Machine-learning estimates, not calculations

With surrogate r2SCAN+rVV10, we obtain for Fm-3m TaN(100) on P-3m1 Li2CeN2(0001) (remark: this method failed a lab check: work of separation) an interfacial work of separation of 1.29 J/m^2.

Calculations on marcasite-type copper diselenide (010) grown on trirutile magnesium antimonate (001) with surrogate r2SCAN+rVV10 (remark: this method failed a lab check: work of separation) yield an interfacial work of separation of 0.54 J/m^2.

Calculations on cubic Sr3SnO (100) grown on tetragonal tungsten trioxide (001) with surrogate r2SCAN+rVV10 (remark: this method failed a lab check: work of separation) yield an interfacial work of separation of 2.9 J/m^2.

Calculations on Pm-3m PrCd(110) on P4/mmm TaRu(111) with surrogate r2SCAN+rVV10 yield an interfacial work of separation of 3.38 J/m^2.